Values estimated by a neural network for known or invented materials:

* monoclinic Ho4Bi6O15 (C2/c): ML-DFT-HSE06 (remark: 4f levels left out) predicted energy band gap 3.41 eV
* monoclinic Rb2Cr4O7 (P21/m): ML-DFT-HSE06 predicted energy band gap 4.18 eV
* triclinic Ba3SrY8F32 (P1): ML-PBE0 predicted energy band gap 9.91 eV
* rhombohedral La13SiTa7Se7 (R3): ML-DFT-HSE06 predicted energy band gap 0.00 eV
* orthorhombic Li14MnN5 (Cmmm): ML-DFT-HSE06 predicted energy band gap 0.31 eV
* rhombohedral Sc9Al5Te21 (R3): ML-DFT-HSE06 predicted energy band gap 1.43 eV
* triclinic HgIn2S4 (P-1): ML-DFT-HSE06 predicted energy band gap 2.01 eV
* tetragonal Cs2Cd2Te3 (I4/m): ML-G0W0 with spin-orbit coupling predicted energy band gap 2.61 eV
* GaTeI (Pnnm): ML-DFT-HSE06 predicted energy band gap 2.36 eV
* rhombohedral LaHf6TiCo6PtSb7As (R3m): ML-DFT-HSE06 predicted energy band gap 0.00 eV
* NaGdZrSe4 (P4122): ML-DFT-HSE06 predicted energy band gap 2.01 eV
* cubic ZnTm2Se4 (Fd-3m): ML-G0W0 with spin-orbit coupling (remark: 4f levels left out) predicted energy band gap 1.58 eV
* orthorhombic CsAlMnO4 (Pna21): ML-DFT-HSE06 predicted energy band gap 3.36 eV
* monoclinic RbScAg2Se4 (C2/c): ML-DFT-HSE06 predicted energy band gap 0.00 eV
* orthorhombic MgInGaTe4 (Pban): ML-DFT-HSE06 predicted energy band gap 1.71 eV
* triclinic KAlBr3Cl (P1): ML-DFT-HSE06 predicted energy band gap 5.82 eV
* monoclinic KFeS4 (P2/m): ML-DFT-HSE06 predicted energy band gap 1.39 eV
* trigonal Tl2MoO4 (P-3m1): ML-DFT-HSE06 predicted energy band gap 4.03 eV
* monoclinic Cr2(PO4)I (P21/c): ML-DFT-HSE06 predicted energy band gap 3.18 eV
* triclinic C10H6Br2O2S3 (P-1): ML-DFT-HSE06 predicted energy band gap 2.42 eV
* cubic AgNiF3 (Pm-3m): ML-DFT-HSE06 predicted energy band gap 3.99 eV
* orthorhombic Rb2Pa2AtI12Cl3 (P212121): ML-DFT-HSE06 predicted energy band gap 1.89 eV
* tetragonal LaBe2N2 (P4/mbm): ML-DFT-HSE06 predicted energy band gap 0.00 eV
* Ba2Rh4In3Bi (P-4m2): ML-DFT-HSE06 predicted energy band gap 0.00 eV